Estimated by a model fitted to DFT

compound & symmetry & system & functional & result \\
\hline
diamond (carbon) & - & P_C–Sb_C complex & ML-HSE06 hybrid DFT & binding energy (positive if they attract) (Fermi level at mid-gap) -3.35 eV \\
m-hafnium oxide & - & Ti_Hf–K_i complex & ML-predicted HSE06 hybrid DFT & binding energy (positive if they attract) (Ti_Hf(+1) + K_i(+1) → Ti_Hf–K_i(+2)) 0.36 eV \\
InGaZnO4 (IGZO) & P2/m & pair made of Mn in an interstitial position and a substitutional K impurity at the Zn site, ordered alloy structure & ML-HSE06 hybrid DFT & binding energy (positive if they attract) (K_Zn(-1) + Mn_i(+2) → K_Zn–Mn_i(+1)) 0.98 eV \\
α-quartz germanium dioxide & No. 152 & Be_Ge–Sc_Ge complex & ML-estimated HSE06 hybrid DFT & binding energy (positive if they attract) (Fermi level at the conduction band's bottom) -1.35 eV \\
hexagonal lanthanum oxide & No. 164 & Co_i–Fe_i complex & ML-estimated HSE06 hybrid DFT & binding energy (positive if they attract) (Co_i(+3) + Fe_i(+3) → Co_i–Fe_i(+6)) -1.13 eV \\
HfZrO4 & Pc & Ti on Hf's site next to interstitial F, an ordered alloy & estimated HSE06 hybrid DFT & binding energy (positive if they attract) (Ti_Hf(0) + F_i(-1) → Ti_Hf–F_i(-1)) 0.22 eV \\
3C-silicon carbide & No. 216 & As_Si–Na_i complex & ML-predicted HSE06 hybrid DFT & binding energy (positive if they attract) (As_Si(+1) + Na_i(+1) + 2 e⁻ → As_Si–Na_i(0)) -0.21 eV \\
alpha-quartz silica & - & S_O–Sr_Si complex & surrogate HSE06 hybrid DFT & binding energy (positive if they attract) (S_O(0) + Sr_Si(-1) → S_O–Sr_Si(-1)) 2.24 eV \\
wurtzite aluminum nitride & No. 186 & S_N–Sn_Al complex & estimated HSE06 hybrid DFT & binding energy (positive if they attract) (S_N(+1) + Sn_Al(-1) → S_N–Sn_Al(0)) 1.12 eV \\
sapphire (alumina) & - & P_O–S_O complex & ML-estimated HSE06 hybrid DFT & binding energy (positive if they attract) (Fermi level at mid-gap) 0.36 eV \\
zinc-blende ZnSe & No. 216 & La_Zn–Mg_Zn complex & surrogate HSE06 hybrid DFT & binding energy (positive if they attract) (La_Zn(+1) + Mg_Zn(0) → La_Zn–Mg_Zn(+1)) 0.07 eV \\
cubic yttrium oxide & - & V_O–Be_i complex & ML-HSE06 hybrid DFT & binding energy (positive if they attract) (between neutral defects) 0.51 eV \\
wurtzite ZnO & P63mc & Be on Zn's site next to Ca on Zn's site & ML-HSE06 hybrid DFT & binding energy (positive if they attract) (between neutral defects) 0.18 eV \\
rutile TiO2 & P42/mnm & I on O's site next to Sc on Ti's site & ML-estimated HSE06 hybrid DFT & binding energy (positive if they attract) (I_O(+1) + Sc_Ti(-1) → I_O–Sc_Ti(0)) 0.13 eV \\
wurtzite gallium nitride & No. 186 & Lu_Ga–N_i complex & ML-HSE06 hybrid DFT & binding energy (positive if they attract) (between neutral defects) 0.4 eV \\
monoclinic zirconia & - & Fe_i–Li_i complex & surrogate HSE06 hybrid DFT & binding energy (positive if they attract) (Fe_i(+3) + Li_i(+1) → Fe_i–Li_i(+4)) -0.37 eV \\